PbSe₂ (lead diselenide) in I4/mcm, tetragonal / ML-r2SCAN / zero-point vibrational energy (ZPVE): 17.6 meV/atom
Ba₂Pd₃ in Immm, orthorhombic / ML-r2SCAN / ε″ (interband, 5 eV): 5.50